Surrogate-model predictions

{"formula": "β-PbF₂(111) with a tetragonal BaMoO₄(101) overlayer", "xc": "ML-estimated r²SCAN+rVV10", "work of separation [J/m²]": 0.5}
{"formula": "Sr(111) on Al-ended Nb2AlC(0001) (211 MAX structure)", "xc": "ML-estimated r²SCAN+rVV10", "remark": "this method has passed no lab check, and failed one on pairs that react", "work of separation [J/m²]": 1.7}
{"formula": "Fm-3m Ca(100) on Fm-3m Pt(111)", "xc": "ML-estimated r²SCAN+rVV10", "work of separation [J/m²]": 3.5}
{"formula": "P-4m2 AlInAs2(100) [zincblende (110)] on Pa-3 PtAs2(100)", "xc": "ML-estimated r²SCAN+rVV10", "work of separation [J/m²]": 1.5}
{"formula": "cubic Cs₂TeBr₆(111) with a hexagonal CaIn₂P₂(0001) overlayer", "xc": "ML-estimated r²SCAN+rVV10", "work of separation [J/m²]": 1}
{"formula": "cubic SrF₂(111) with a B20 PdGa(100) overlayer", "xc": "ML-estimated r²SCAN+rVV10", "remark": "this method failed a lab check: work of separation", "work of separation [J/m²]": 0.4}
{"formula": "Cmcm CaAg(111) on I-42d AgAlTe2(110)", "xc": "ML-estimated r²SCAN+rVV10", "remark": "this method failed a lab check: work of separation", "work of separation [J/m²]": 1.1}
{"formula": "cubic YbHg(100) with an orthorhombic Co₂Si(001) overlayer", "xc": "ML-estimated r²SCAN+rVV10", "work of separation [J/m²]": 3.2}
{"formula": "rhombohedral Al₂O₃(0001) with a L10 MnPt(110) overlayer", "xc": "ML-estimated r²SCAN+rVV10", "remark": "this method failed a lab check: work of separation", "work of separation [J/m²]": 1.7}
{"formula": "orthorhombic PdSi(011) with a hexagonal ScB₂(112̄0) overlayer", "xc": "ML-estimated r²SCAN+rVV10", "work of separation [J/m²]": 4.1}
{"formula": "tetragonal Tb₂O₂Te(102) with a ZrSi2-type HfGe₂(001) overlayer", "xc": "ML-estimated r²SCAN+rVV10", "remark": "this method failed a lab check: work of separation", "work of separation [J/m²]": 1.3}
{"formula": "hexagonal Zn(101̄0) with a tetragonal Ta₂B(101) overlayer", "xc": "ML-estimated r²SCAN+rVV10", "work of separation [J/m²]": 3.3}
{"formula": "cubic NaF(100) with a tetragonal Ba₂ZnN₂(001) overlayer", "xc": "ML-estimated r²SCAN+rVV10", "work of separation [J/m²]": 0.4}
{"formula": "cubic GeTe(110) with a defect chalcopyrite ZnIn₂Te₄(100) overlayer", "xc": "ML-estimated r²SCAN+rVV10", "work of separation [J/m²]": 0.3}
{"formula": "orthorhombic PtGe₂(110) with a cubic TiIr₃(111) overlayer", "xc": "ML-estimated r²SCAN+rVV10", "work of separation [J/m²]": 3}
{"formula": "P-3m1 Ta2C(0001) on Fm-3m LiBr(100)", "xc": "ML-estimated r²SCAN+rVV10", "remark": "this method failed a lab check: work of separation", "work of separation [J/m²]": 0.6}
{"formula": "Au(111)/NiGe(210)", "xc": "ML-estimated r²SCAN+rVV10", "remark": "this method has passed no lab check, and failed one on pairs that react", "work of separation [J/m²]": 2.1}
{"formula": "Ce(111)/MoSi₂(001)", "xc": "ML-estimated r²SCAN+rVV10", "remark": "this method has passed no lab check, and failed one on pairs that react", "work of separation [J/m²]": 3.2}
{"formula": "hexagonal Sm(0001) with a hexagonal Ru(101̄0) overlayer", "xc": "ML-estimated r²SCAN+rVV10", "work of separation [J/m²]": 4.1}
{"formula": "cubic Ni₃Ge(100) with a C40 NbGe₂(0001) overlayer", "xc": "ML-estimated r²SCAN+rVV10", "work of separation [J/m²]": 4.8}
{"formula": "orthorhombic SrGa₂Te₄(010) with a cubic Tl₂PtCl₆(111) overlayer", "xc": "ML-estimated r²SCAN+rVV10", "work of separation [J/m²]": 0.5}
{"formula": "Pbcn Mo2C(010) on C2/m Ni3Sn4(20-1)", "xc": "ML-estimated r²SCAN+rVV10", "work of separation [J/m²]": 3.3}
{"formula": "Pm-3n Nb3Ge(111) on Fm-3m Li2S(111)", "xc": "ML-estimated r²SCAN+rVV10", "remark": "this method failed a lab check: work of separation", "work of separation [J/m²]": 1.6}
{"formula": "orthorhombic BaSiO₃(001) with an orthorhombic PdF₄(010) overlayer", "xc": "ML-estimated r²SCAN+rVV10", "work of separation [J/m²]": 1}
{"formula": "rhombohedral BaNiF₆(112̄0) with a 1T-PtTe₂(0001) overlayer", "xc": "ML-estimated r²SCAN+rVV10", "remark": "this method failed a lab check: work of separation", "work of separation [J/m²]": 0.5}
{"formula": "Al(001)/Sr-ended SrHfO₃(101)", "xc": "ML-estimated r²SCAN+rVV10", "remark": "this method failed a lab check: a work of adhesion's change between two substrates", "work of separation [J/m²]": 1.1}
{"formula": "P63/mmc Re(10-10) on P63/mmc Ta3AlC2(0001)", "xc": "ML-estimated r²SCAN+rVV10", "work of separation [J/m²]": 6}
{"formula": "cubic PbTe(100) with a cubic LaRu₂(111) overlayer", "xc": "ML-estimated r²SCAN+rVV10", "remark": "this method failed a lab check: work of separation", "work of separation [J/m²]": 1.8}
{"formula": "tetragonal CoGa₃(001) with a CsCl-type NdZn(111) overlayer", "xc": "ML-estimated r²SCAN+rVV10", "work of separation [J/m²]": 2.7}
{"formula": "hexagonal Ti₅Si₃(0001) with a MoSi2-type TaNi₂(001) overlayer", "xc": "ML-estimated r²SCAN+rVV10", "work of separation [J/m²]": 4.1}
{"formula": "Fm-3m Al(111) on F-43m TbNiSb(110)", "xc": "ML-estimated r²SCAN+rVV10", "remark": "this method failed a lab check: work of separation", "work of separation [J/m²]": 1.8}
{"formula": "hexagonal Zr₅Si₃(101̄0) with a cubic PtAl(110) overlayer", "xc": "ML-estimated r²SCAN+rVV10", "work of separation [J/m²]": 3.9}